| compound | method | remark | n-type SBH [eV] |
|---|---|---|---|
| ZrIr3 contact on β-Ga2O3(-201) | ML-r2SCAN with HSE06 band edges | this method failed a lab check | 0.1 |
| CuTe on SiGe(110) | ML-r2SCAN with HSE06 band edges | this method failed a lab check | 0.7 |